Learned estimates of DFT results for known or invented materials

monoclinic Fe3 In1 O6 (space group C2), oxygen vacancy, in the growth that favours it most; ML-r2SCAN with HSE06 band edges (remark: further charges may be stable); defect formation enthalpy with the Fermi energy at midgap: 0.63 eV
tetragonal ordered Mg0.8Zn0.2Pd (space group P4/mmm); ML-DFT (r2SCAN); E_f: -0.69 eV atom⁻¹
pyrochlore ytterbium ruthenate; ML-hybrid DFT (HSE06); predicted electronic band gap: 1.56 eV
orthorhombic C19H15NO5 (space group Ibam); ML-r2SCAN+rVV10; me*: 7.6 m0